Surrogate-model predictions

ML-predicted HSE06 predicts that the 1NN complex of the Mn interstitial with N at a site normally held by Si in silicon has a binding energy at E_F = mid-gap of 1.9 eV. ML-HSE06 predicts that a nearest-neighbor pair of a Cu interstitial and a Ti atom occupying a W site in bulk 2H-WS2 has a neutral complex dissociation energy of 1.91 eV. surrogate HSE06 predicts that a Ga_P substitution paired with zirconium at an indium site in zinc-blende InP (F-43m) has a charge-conserving binding energy for Ga_P(-1) + Zr_In(+1) → Ga_P–Zr_In(0) of 0.59 eV. ML-HSE06 gives the nearest-neighbour configuration of Sr on the Ge sublattice and substitutional Hf on the Ge site in quartz-type GeO2 a neutral-state association energy of 0.91 eV. ML-estimated HSE06 predicts that the C_O-Sb_Sc pair in cubic Sc2O3 (Ia-3) has an energy lowering upon pairing, C_O(+6) + Sb_Sc(+2) → C_O–Sb_Sc(+8) of -2.89 eV. ML-estimated HSE06 predicts that interstitial C next to interstitial C in θ-Al2O3 has a binding energy (positive if they attract) (Fermi level at the valence band's top) of -3.09 eV. estimated HSE06 predicts that the Re_Ga substitutional defect next to one Ag atom in place of a host Ga atom in β-Ga2O3 has a E_B (neutral) of 4.39 eV. ML-estimated HSE06 gives Bi on the C site paired with an extra, interstitial F atom in C (Fd-3m) a binding energy (positive if they attract) (Bi_C(0) + F_i(-1) → Bi_C–F_i(-1)) of 0.8 eV.